According to ML-r2SCAN meta-GGA, Lu3Rh4Au2Sb2 (P-3m1) has a reflectance at 633 nm of 54 %.

At the ML-r2SCAN+rVV10 level, Cu2 Ge1 S2 Se1 (Imm2, no. 44) shows an inverse volume compressibility of 77 GPa.